Rough figures, taken from calculations and perturbed at random.

Our approximate DFT (r2SCAN) estimate of the interfacial segregation energy (Ge bulk reference) for Bi_Ge or Bi_Si at the Si0.5Ge0.5/Ge(001) heterointerface (1.55×10¹⁴ per cm²) (remark: the alloy is an ordered stand-in) is -0.1 eV.
For the E_b (neutral defects, positive = bound) for the F_i-Ga_Zr associate in monoclinic zirconia (P2_1/c, No. 14) (remark: the host may rearrange around F_i(0); F_i can rearrange into a lower defect), the approximate hybrid DFT (HSE06) value is about 2.5 eV.
Evaluating the change in electron barrier height (ΔΦ_B,n) for sample 3 of the Si/amorphous Ti0.50Si0.50 junction with Si replaced by B at site 2 of the film (neighbour shell of 4 Ti and 4 Si) with approximate r2SCAN (VASP, relaxed) gives 0.14 eV.
The predicted energy of the lowest-lying structure found with net charge +3 and pair distance 4.56 Å, referenced to the closest pair for F on O's site next to a vacancy of O in hexagonal La2O3 (P-3m1), using approximate DFT (r2SCAN), is about -0.2 eV.
We consider Si on Al's site in α-Al2O3 (R-3c), for which the approximate hybrid DFT (HSE06) E_CBM - E(+1/-1) is 1.06 eV.
Estimated E_b (neutral defects, positive = bound) for the V_In-Hf_In associate in IGZO (P2/m, No. 10, an ordered alloy) (remark: Hf_In–v_In can rearrange into a lower defect; the host may rearrange around v_In(0)) (approximate hybrid DFT (HSE06)): 2.60 eV.
The E_b (neutral defects, positive = bound) that approximate hybrid DFT (HSE06) assigns to the H_i-Al_Si associate in quartz (silica) (P3_221, No. 154) is about 6.08 eV.
Approximate DFT (r2SCAN) E(+1/0) - E_VBM for the H_i-Ca_Ga associate in monoclinic gallium oxide: 0.15 eV.
Method: approximate r2SCAN+rVV10 with HSE06 band edges; property: p-type barrier height; structure: Fm-3m CoSi2(111) on a P2_1/c HfO2(10-1) substrate (remark: this method failed a lab check: a barrier's change between two metals on one substrate); value: 4.03 eV.
The entry for As- or P-site Te at the In0.5Ga0.5P-on-GaAs(001) interface (1.56×10¹⁴ per cm²) records the approximate hybrid DFT (HSE06) ΔE_seg (GaAs bulk → interface) as 0.0 eV.
Note on Al on Hf's site next to Mg on Hf's site in HfO2 (Pca21) (remark: the host may rearrange around Al_Hf–Mg_Hf(0); the host may rearrange around Mg_Hf(0)): E_b (neutral defects, positive = bound) with approximate hybrid DFT (HSE06) is 1.12 eV.
